Estimates from a network trained on simulations (not simulated directly).

ML-r²SCAN+rVV10 and r²SCAN predicts that SiMo3Se4S4 (space group P3m1, no. 156) has a maximum thickness-shear electromechanical coupling coefficient k² of 0.0 %.
ML-r²SCAN+U predicts that FeV(AsO4)2F2 (space group P-1) (at 300 K) has a phonon thermal conductivity of 5.0 W m⁻¹ K⁻¹.
ML-r2SCAN predicts that TaCoZn (space group P6_3/mmc, no. 194) has a reflectivity at the dip of 54.1 %.
ML-r2SCAN predicts that In2MgTiS4 (space group Fddd, no. 70) has a bulk modulus of elasticity of 27 GPa.
ML-r2SCAN predicts that Ca3Zr27RuO18 (space group P4/mmm) has a cohesive energy including spin-orbit coupling of 6.57 eV per atom.
ML-r2SCAN gives KCaBiO4 (space group I4mm) an electron mass parallel to the c-axis of 0.87 m0.
ML-r2SCAN gives Ca10AsP3S4 (space group P21212) a Debye temperature θD from the average phonon frequency of 360 K.
ML-r2SCAN gives YScPt (space group P-62m) an interband contribution to ε2 at 3 eV of 8.5.
ML-r2SCAN gives Sr2La3Mg2 (space group Cmmm, no. 65) a plasmonic quality factor −ε1/ε2 at 633 nm of 0.69.
ML-r2SCAN gives Mg4Co (space group I4/m) a ρ0 × λ of 20.0 ×10⁻¹⁶ Ω m².
ML-r2SCAN predicts that Fr3MoH8 (space group I-42m, no. 121) has a predicted lowest direct bandgap of 1.87 eV.
ML-r²SCAN and r²SCAN+rVV10 predicts that CsMgBr3 (space group P63/mmc) has a highest polar longitudinal optical phonon frequency of 310 cm⁻¹.
ML-r²SCAN+rVV10 and r²SCAN gives CuHgZn2InS5 (space group P1, no. 1) a polaron mass for holes of 0.88 m0.
ML-r2SCAN gives Sr2ZnSi2O7 (space group P-421m) a vib. free energy (1000 K) of -205 meV per atom.
ML-r2SCAN gives SmRu2Si2 (space group I4/mmm, no. 139) an electronic density of states N(EF) with SO coupling of 0.424 per eV per atom.
ML-r²SCAN+rVV10 predicts that Cs2PbHfS4 (space group C2/c, no. 15) has a Poisson ratio (ν) of 0.300.